# Surrogate-model predictions for materials that may not exist (not calculations)

According to ML-r2SCAN+rVV10, amorphous In46Sn29Al25 oxide (remark: a learned potential made the glass) has an elastic modulus (E) of 122 GPa.
At the ML-r2SCAN level, a-SiO2/(Dy,Sn)O_x/a-HfO2 (interlayer with Dy:Sn = 50:50 and 3.6×10¹⁴ cations cm⁻²) (remark: a learned potential made the glass; this method failed a lab check; the HfO2 is largely crystalline) shows a gate threshold voltage shift of -0.201 V.
At the ML-r2SCAN level, 54.5SiO2–44.4SrO–1La2O3 glass (mol%) (remark: a learned potential made the glass) shows an estimated E_g (with band tails) of 4.30 eV.
According to ML-r2SCAN, tetragonal BaSrAu2 in P4/mmm, no. 123 has a bulk elastic modulus of 38.9 GPa.
According to ML-r2SCAN, cubic TiSi31 in I-43m, no. 217 (remark: without LO-TO splitting) has a top zone-centre optical mode of 506 cm⁻¹.
According to ML-r2SCAN, triclinic BeAl2B28 in P1, no. 1 (temperature: 300) has a direction-averaged phonon thermal conductivity of the isotopically pure crystal at 300 K from the Boltzmann transport equation with r2SCAN of 13.8 W/(m·K).
At the ML-r2SCAN with HSE06 band edges level, YH2/Si(100) (remark: this method failed a lab check) shows a Schottky barrier height for electrons of 0.08 eV.
According to ML-HSE06, monoclinic Tl2TcCl4F2 in C2/m, no. 12 has an estimated VBM–CBM gap of 3.00 eV.
According to ML-r2SCAN, a neutral Li-site vacancy in rhombohedral Li3Se2 in R32, no. 155 (lithium-rich environment) has an E_form of 2.81 eV.
At the ML-r2SCAN+rVV10 with HSE06 band edges level, monolayer arsenene on a Ca2N electrode (remark: this method failed a lab check) shows a Schottky barrier height for electrons of 0.56 eV.
According to ML-r2SCAN, orthorhombic ScZrSe2 in Imm2, no. 44 has an ω_p of 2.17 eV.
According to ML-r2SCAN+rVV10 with HSE06 band edges, Cmcm TiSi2(021) on I-42d AgInTe2(110) (remark: this method failed a lab check) has a Schottky barrier height for electrons of -0.07 eV.